formula; symmetry; case; theory; remark; result
BaLa5Mg5Pb2; No. 6; -; ML-r2SCAN meta-GGA; -; shear modulus 20.1 GPa
ZrTe3(001)/cubic C(100) stack, coincidence cell 2; -; -; ML-r2SCAN+rVV10 with HSE06 band edges; this method failed a lab check; electron barrier 3.98 eV
TmAgS2; No. 19; Ag self-interstitial (Ag_i); ML-r2SCAN with HSE06 band edges; "further charges may be stable; 4f levels left out"; transition level above valence band (+1/0) 2.43 eV
Cu2As–diamond(100) interface; -; -; ML-r2SCAN meta-GGA; -; interface energy 3.93 J/m²
Ta5W2Mo2B2; Cmmm; (010) surface; ML-r2SCAN meta-GGA; -; work function 4.75 eV
Li3SiTe3; No. 162; -; ML-DD-r2SCANH with spin-orbit coupling; -; estimated band gap 2.73 eV
TaNi3(001)/GaAs(111)A stack, coincidence cell 3; -; -; ML-r2SCAN+rVV10 with HSE06 band edges; this method failed a lab check; electron barrier 0.85 eV
Ga2O3; No. 33; O self-interstitial (O_i), at the allowed chemical potentials that minimize its formation energy; ML-r2SCAN with HSE06 band edges; further charges may be stable; formation energy with Fermi level in mid gap 3.64 eV